Estimated by a model fitted to DFT

[ML-r²SCAN+rVV10] B13C2(0001) [R-3m]/ZrB2(0001) [P6/mmm] interface: work of separation = 5.46 J/m²
[ML-r²SCAN+rVV10] Bi(0001) [R-3m]/NiCl2(0001) [R-3m] interface (remark: this method failed a lab check: work of separation): work of separation = 0.28 J/m²
[ML-r²SCAN+rVV10] Ru(10-10) [P6_3/mmc]/Pb2ZrTiO6(110) [I4mm] [perovskite (100)] interface (remark: this method failed a lab check: work of separation): work of separation = 2.13 J/m²
[ML-r²SCAN+rVV10] film of Ag(001) on TiSi(110) (remark: this method has passed no lab check, and failed one on pairs that react): work of separation = 2 J/m²
[ML-r²SCAN+rVV10] Ba2Nb5O9(001) [P4/mmm]/Zn3P2(001) [P4_2/nmc] interface (remark: this method failed a lab check: work of separation): work of separation = 0.9 J/m²
[ML-r²SCAN+rVV10] Pm-3m LaZn(110) on F-43m CdSe(110) (remark: this method failed a lab check: work of separation): work of separation = 1.52 J/m²
[ML-r²SCAN+rVV10] HfB12(100) [Fm-3m]/TaB(010) [Cmcm] interface: work of separation = 5.21 J/m²
[ML-r²SCAN+rVV10] Pm-3m MgPd(100) on I-4 Cu2ZnSnSe4(100) (remark: this method failed a lab check: work of separation): work of separation = 1.7 J/m²
[ML-r²SCAN+rVV10] P63/mmc Tl(10-11) on Pm-3n Cr3Si(110): work of separation = 2.38 J/m²
[ML-r²SCAN+rVV10] Li2S(110) [Fm-3m]/PbI2(0001) [P6_3mc] [4H polytype] interface: work of separation = 0.21 J/m²
[ML-r²SCAN+rVV10] TaB2(10-12) [P6/mmm]/RuSb2(010) [Pnnm] interface (remark: this method failed a lab check: work of separation): work of separation = 2.34 J/m²
[ML-r²SCAN+rVV10] Cu2GeTe3(101) [Imm2]/NbTe2(20-1) [C2/m] interface: work of separation = 0.46 J/m²